Estimates for ideal, clean interfaces

PdTe(10-10) (P6₃/mmc) on InAs(100) (F-43m) by estimated r2SCAN+rVV10 (remark: this method failed a lab check: work of separation) -> work of separation 0.7 J/m²
BaF₂(110) (Fm-3m) on AgGaTe₂(101) (I-42d) by estimated r2SCAN+rVV10 -> work of separation 0.4 J/m²
Na(110)/MgAl₂O₄(001) interface by estimated r2SCAN+rVV10 (remark: this method failed a lab check: a work of adhesion's change between two substrates) -> work of separation 0.4 J/m²
Zr(10-10) (P6₃/mmc) on Mo₂GaC(10-12) (P6₃/mmc) by estimated r2SCAN+rVV10 -> work of separation 4.6 J/m²
Cu(111) (Fm-3m) on Li(111) (Im-3m) by estimated r2SCAN+rVV10 -> work of separation 2 J/m²
Zr₂Ni(211) (I4/mcm) on PdTe₂(0001) (P-3m1) by estimated r2SCAN+rVV10 -> work of separation 2.9 J/m²
ZrB₁₂(111) (Fm-3m) on NiSi₂(111) (Fm-3m) by estimated r2SCAN+rVV10 -> work of separation 2.8 J/m²
NbPd₃(112) (I4/mmm) on Lu(10-10) (P6₃/mmc) by estimated r2SCAN+rVV10 -> work of separation 3.7 J/m²
Al(100) (Fm-3m) on Tb(10-10) (P6₃/mmc) by estimated r2SCAN+rVV10 -> work of separation 2.7 J/m²
La(001) on Y2SiO5(001) (X2 oxyorthosilicate structure) by estimated r2SCAN+rVV10 (remark: this method failed a lab check: a work of adhesion's change between two substrates) -> work of separation 1.4 J/m²
Ge(111) (Fd-3m) on MgO(100) (Fm-3m) by estimated r2SCAN+rVV10 -> work of separation 0.5 J/m²
BaTiO₃(11-20) (R3m) on KZnF₃(110) (Pm-3m) by estimated r2SCAN+rVV10 -> work of separation 2.2 J/m²
Ga₂O₃(100) (C2/m) on V₂MoO₈(010) (Cmm2) by estimated r2SCAN+rVV10 -> work of separation 1 J/m²
PtSn(10-11) (P6₃/mmc) on SrZn₂P₂(10-11) (P-3m1) by estimated r2SCAN+rVV10 (remark: this method failed a lab check: work of separation) -> work of separation 1.6 J/m²
ScPt(110) (Pm-3m) on CaZrO₃(001) (Pnma) by estimated r2SCAN+rVV10 (remark: this method failed a lab check: work of separation) -> work of separation 2 J/m²
LaPd₃(100) (Pm-3m) on W(110) (Pm-3n) by estimated r2SCAN+rVV10 -> work of separation 4.4 J/m²
Rh(111) (Fm-3m) on RbHoS₂(0001) (R-3m) by estimated r2SCAN+rVV10 (remark: this method failed a lab check: work of separation) -> work of separation 0.4 J/m²
BaMgF₄(010) (Cmc2₁) on Ba₃V₂O₈(01-12) (R-3m) by estimated r2SCAN+rVV10 -> work of separation 0.9 J/m²
Fe(110) (Im-3m) on BaSnF₆(10-10) (R-3) by estimated r2SCAN+rVV10 (remark: this method failed a lab check: work of separation) -> work of separation 0.5 J/m²
Co(0001)/Y-terminated YB₂(11−21) interface by estimated r2SCAN+rVV10 (remark: this method has passed no lab check, and failed one on pairs that react) -> work of separation 2.3 J/m²
HgI₂(001) (P4₂/nmc) on Cu₂ZnSiS₄(010) (Pmn2₁) by estimated r2SCAN+rVV10 -> work of separation 0.2 J/m²
C2/m Pt3Si(11-1) on Cmcm YGe3(010) by estimated r2SCAN+rVV10 -> work of separation 3.2 J/m²
YPd₃(100) (Pm-3m) on FePt(001) (P4/mmm) by estimated r2SCAN+rVV10 -> work of separation 3.7 J/m²
Pm-3m TiRe(110) on I41/a AgTcO4(001) by estimated r2SCAN+rVV10 (remark: this method failed a lab check: work of separation) -> work of separation 3.7 J/m²